Wherever a method is named below, the value is a machine-learned estimate of what it would give, not a calculation or measurement. Some random noise has been added.

The value we adopt for the estimated HSE06 complex binding energy (sum of the two neutral formation energies minus that of the neutral pair) of the nearest-neighbour pair of one Au atom in place of a host W atom and Br substituting for S in ML WS$_2$ is about 2.90 eV.
Estimated r2SCAN puts the segregation energy (final minus initial energy as the dopant leaves the semiconductor interior for the best interface site) for a single Be atom replacing Ge at the interface that Ge(110) forms with Sb (remark: an idealized interface) at about -0.5 eV.
This section concerns the As-on-Si substitution at the interface of Si(110) with an overlayer of MoNi$_3$ (relaxed from COD 1522820) (remark: an idealized interface), whose segregation energy (best interface site versus semiconductor bulk, negative values favour pile-up) in estimated r2SCAN is about -0.31 eV.
When the S-Cu pair (S(i)–Cu(Si)) in Si is treated with estimated HSE06, the binding energy (positive if they attract) (between neutral defects) is 1.4 eV.
Based on estimated r2SCAN+rVV10, the film-substrate work of separation (including relaxation, with the impurity remaining on the surface where it is more stable) for Zn(0001) bonded to W-ended tungsten carbide-structured WC(0001) with Mg at 1/3 monolayer coverage in between (remark: this method has passed no lab check, and failed one on pairs that react) is estimated at about 2.7 J/m^2.
As for Mn on Ga's site next to interstitial Pt in wurtzite GaN (P63mc), the binding energy of the complex (positive if bound) for neutral defects with estimated HSE06 comes out at 1.6 eV.
The predicted work of separation (relaxed separated slabs minus the joined interface, per unit area, with the impurity on its preferred side) for the Cu(111)/lithium niobate-structured LiNbO$_3$(11$\bar{2}$0) interface with Cr impurities at 7.3e14 cm⁻² (remark: this method failed a lab check: a work of adhesion's change between two substrates), using estimated r2SCAN+rVV10, is 1.6 J/m^2.
The estimated r2SCAN data give the relaxed film-substrate work of separation for an interface holding an amount of Cl equivalent to 1/4 ML between TiN(001) and Ti-ended aluminium diboride-structured TiB$_2$(0001) (remark: not checked against measurements) as 0.0 J/m^2.
Our estimated r2SCAN+rVV10 estimate of the relaxed separation work for the In(101)/B-type pentoxide-structured Ta$_2$O$_5$(111) boundary decorated with S impurities at 9.0e14 cm⁻² (remark: this method failed a lab check: a work of adhesion's change between two substrates) is about 0.3 J/m^2.
Going by estimated r2SCAN, the work of adhesion (energy per area to part the interface into relaxed surfaces, leaving the impurity where the energy is lower) for CuZn(110) bonded to fluorite-structured CoSi$_2$(111) with F at 0.56 monolayer coverage in between (remark: not checked against measurements) should be 0.3 J/m^2.
The E_b for neutral defects (> 0 is attractive) obtained with estimated HSE06 for interstitial Ag next to interstitial Hf in beta-Si3N4 (P63/m) is 0.5 eV.
With exchange and correlation described by estimated HSE06, the pairing energy for neutral pair from neutral constituents (energy released on pairing) for a ruthenium substitutional paired with a tin substitutional in diamond cubic Si is 0.3 eV.
Note that the estimated HSE06 pairing energy (positive if bound) for neutral pair from neutral constituents for the complex formed by B at an interstitial site and Y at the Zn position (B_i–Y_Zn) in zinc-blende ZnSe is 1.1 eV.
Evaluating the trapping energy (energy released when the neutral cluster binds one more neutral interstitial) for interstitial Mo added to the C4V cluster in Si with estimated HSE06 gives 2.51 eV.
The entry for a substitutional Te atom at the Si(001) face beneath a layer of Ni$_4$B$_3$ (relaxed from COD 1510942) (remark: an idealized interface) records the estimated r2SCAN segregation energy per dopant atom as -1.5 eV.
The estimated HSE06 result for the complex binding energy (neutral defects, positive means attraction) of the Cr-Cr pair (Cr_i–Cr_Ge) in zinc blende GeSi (chemically ordered alloy) is about 2.5 eV.
Applied to H at an interstitial site added to the Be3V cluster in Ge (germanium) (remark: all defects neutral), estimated HSE06 gives the stepwise interstitial binding energy as about 2.4 eV.
